Estimates, from a fitted model

For each compound: ML-estimated Debye characteristic temperature [K]; ML-estimated thermal conductivity k [W/mK]
CaCo₀.₈₉₈Ni₀.₈₇₄₈Pt₀.₀₉₇₂As₂: 272, 12.6
TbInGa₂Cu₄Rh: 287, 27.5
I4/mmm BaP2Rh1.8Pb0.2: 279, 13.2
cubic Ti₄Au₂O (Fd3̄m): 298, 2.14
hexagonal PbTaTe₂ (P6̄m2): 131, 6.2
Ga₁.₉₆Cu₀.₇₇₅Ni₂.₃₂₅Se₁.₁₈S₀.₇₂: 271, 12.9
Ba2FeS6W: 239, 0.83
Cu₃BiS₄: 236, 1.79